Ca2RuVO6 (P21/c) | ML-r²SCANh (remark: without LO-TO splitting) | highest zone-center phonon frequency 744 cm⁻¹
HfB<sub>4</sub> (P4/mbm, no. 127) | ML-DFT-r2SCAN (remark: without LO-TO splitting) | highest zone-center phonon frequency 1287 cm⁻¹
Ga<sub>2</sub>SrO<sub>4</sub> (P1, no. 1) | ML-DFT-r2SCAN (remark: without LO-TO splitting) | highest zone-center phonon frequency 780 cm⁻¹
Ta<sub>2</sub>Cr<sub>3</sub> (P4/mbm, no. 127) | ML-DFT-r2SCAN (remark: without LO-TO splitting) | highest zone-center phonon frequency 332 cm⁻¹
ScPtSb (F-43m) | ML-DFT-r2SCAN (remark: without LO-TO splitting) | highest zone-center phonon frequency 233 cm⁻¹
InLiSi<sub>2</sub>Se<sub>6</sub> (Cc, no. 9) | ML-HSEsol (remark: without LO-TO splitting) | highest zone-center phonon frequency 504 cm⁻¹
AgZnGaAs2 (No. 115) | ML-HSEsol (remark: without LO-TO splitting) | highest zone-center phonon frequency 251 cm⁻¹
Zn<sub>3</sub>Mn<sub>2</sub>CaC<sub>2</sub>O<sub>10</sub> (P3m1, no. 156) | ML-DFT-r2SCAN (remark: without LO-TO splitting) | highest zone-center phonon frequency 1462 cm⁻¹
Sc2BVO6 (R3) | ML-r²SCAN+U (remark: without LO-TO splitting) | highest zone-center phonon frequency 961 cm⁻¹
SrMg2CrP4 (Pmn21) | ML-DFT-r2SCAN (remark: without LO-TO splitting) | highest zone-center phonon frequency 432 cm⁻¹
ScSrBaSbO<sub>6</sub> (I4/m, no. 87) | ML-r²SCAN+U (remark: without LO-TO splitting) | highest zone-center phonon frequency 784 cm⁻¹
Ta<sub>3</sub>Tl<sub>3</sub>O<sub>10</sub> (I4<sub>1</sub>/amd, no. 141) | ML-DFT-r2SCAN (remark: without LO-TO splitting) | highest zone-center phonon frequency 874 cm⁻¹
Bi<sub>2</sub>Ni<sub>2</sub>TiMg (I-42d, no. 122) | ML-DFT-r2SCAN (remark: without LO-TO splitting) | highest zone-center phonon frequency 252 cm⁻¹
Cr<sub>3</sub>B<sub>6</sub>Mo<sub>2</sub>N<sub>4</sub> (P6/mmm, no. 191) | ML-DFT-r2SCAN (remark: without LO-TO splitting) | highest zone-center phonon frequency 1022 cm⁻¹
Rh<sub>2</sub>Co<sub>3</sub>GaO<sub>9</sub> (Cmc2<sub>1</sub>, no. 36) | ML-DFT-r2SCAN (remark: without LO-TO splitting) | highest zone-center phonon frequency 715 cm⁻¹
Ga2VO4(PO4) (I-4m2) | ML-DFT-r2SCAN (remark: without LO-TO splitting) | highest zone-center phonon frequency 1119 cm⁻¹
Ca<sub>2</sub>SrS<sub>3</sub> (P-1, no. 2) | ML-r²SCAN+rVV10 (remark: without LO-TO splitting) | highest zone-center phonon frequency 289 cm⁻¹
FeSeO<sub>4</sub>F (C2/c, no. 15) | ML-r²SCAN+U (remark: without LO-TO splitting) | highest zone-center phonon frequency 942 cm⁻¹
GeVO<sub>4</sub> (P2/c, no. 13) | ML-r²SCAN+U (remark: without LO-TO splitting) | highest zone-center phonon frequency 820 cm⁻¹
Ca<sub>3</sub>Se<sub>2</sub>S (Immm, no. 71) | ML-r²SCAN+rVV10 (remark: without LO-TO splitting) | highest zone-center phonon frequency 253 cm⁻¹
ZnNiO<sub>2</sub> (I-4, no. 82) | ML-DFT-r2SCAN (remark: without LO-TO splitting) | highest zone-center phonon frequency 562 cm⁻¹
InSiPSe (R3m) | ML-r²SCAN+rVV10 (remark: without LO-TO splitting) | highest zone-center phonon frequency 487 cm⁻¹
FeSrF<sub>4</sub> (I4/mcm, no. 140) | ML-r²SCAN+U (remark: without LO-TO splitting) | highest zone-center phonon frequency 465 cm⁻¹
Sn<sub>8</sub>OGe<sub>4</sub> (P-4m2, no. 115) | ML-DFT-r2SCAN (remark: without LO-TO splitting) | highest zone-center phonon frequency 330 cm⁻¹
BiZrAsP (R3m, no. 160) | ML-DFT-r2SCAN (remark: without LO-TO splitting) | highest zone-center phonon frequency 311 cm⁻¹
TaBi<sub>3</sub>O<sub>7</sub> (P2<sub>1</sub>, no. 4) | ML-DFT-HSE06 (remark: without LO-TO splitting) | highest zone-center phonon frequency 859 cm⁻¹
cubic FeCsO<sub>2</sub> | ML-r²SCAN+U (remark: without LO-TO splitting) | highest zone-center phonon frequency 792 cm⁻¹
SiN (R3m, no. 160) | ML-r²SCAN+rVV10 (remark: without LO-TO splitting) | highest zone-center phonon frequency 938 cm⁻¹
PaSrRb<sub>2</sub>Te<sub>4</sub> (Pnma, no. 62) | ML-r²SCAN+rVV10 (remark: without LO-TO splitting) | highest zone-center phonon frequency 163 cm⁻¹
ZrNa<sub>2</sub>F<sub>6</sub> (C2/c, no. 15) | ML-DFT-r2SCAN (remark: without LO-TO splitting) | highest zone-center phonon frequency 557 cm⁻¹
Ag<sub>6</sub>GaAlF<sub>12</sub> (P-1, no. 2) | ML-r²SCAN+U (remark: without LO-TO splitting) | highest zone-center phonon frequency 614 cm⁻¹
CaMg3Cd2Te6 (R-3) | ML-HSEsol (remark: without LO-TO splitting) | highest zone-center phonon frequency 259 cm⁻¹